Crystal & Space group & Functional & Result \\
\hline
BaAl2Te2Se2 & C2 & ML-r2SCAN + SOC & r2SCAN-calculated gap including spin-orbit effects 2.58 eV \\
BeNb$_{3}$S$_{6}$ & P6$_{3}$22 & ML-r²SCAN & Debye temperature from the first moment of the phonon density of states 538 K \\
Y$_{5}$IrAu$_{4}$ & P4/mmm & ML-r²SCAN & D(E$_{F}$) 0.562 per eV per atom \\
Ni(111)/ruthenium diboride-type RuB$_{2}$(110) & - & ML-r2SCAN+rVV10 & interfacial distance 1.62 Å \\